A fitted model's guesses for materials that may not exist (not calculations):

[ML-DFT-r2SCAN] GaNi₉Zr₂ (P4/mmm): density of states at the Fermi level = 0.390 per eV per atom
[ML-DFT-r2SCAN] Sc₇Zr₂Te₄C₃S₃ (C2/c): density of states at the Fermi level = 0.307 per eV per atom
[ML-DFT-r2SCAN] Rh₃Co₈V₄Zr₃ (P3m1): density of states at the Fermi level = 0.74 per eV per atom
[ML-DFT-r2SCAN] Ni₈Ru (I4/mmm): density of states at the Fermi level = 0.84 per eV per atom
[ML-DFT-r2SCAN] NiPd2Au (Pmmn): density of states at the Fermi level = 0.712 per eV per atom
[ML-DFT-r2SCAN] MnSiPtAu (Cmc2₁): density of states at the Fermi level = 0.253 per eV per atom
[ML-DFT-r2SCAN] Al₆Sc₈La₄Ca (Im3̄): density of states at the Fermi level = 0.84 per eV per atom
[ML-DFT-r2SCAN] CrMoS (P6̄2m): density of states at the Fermi level = 0.610 per eV per atom
[ML-DFT-r2SCAN] Ga₂Zn₂Mg₂Ca (R3̄m): density of states at the Fermi level = 0.231 per eV per atom
[ML-DFT-r2SCAN] Al13Ge4Pt6 (Immm): density of states at the Fermi level = 0.225 per eV per atom
[ML-DFT-r2SCAN] In₅Ru₂Y₄ (P2/m): density of states at the Fermi level = 0.619 per eV per atom
[ML-DFT-r2SCAN] YbMnP₂ (Pmc2₁): density of states at the Fermi level = 0.672 per eV per atom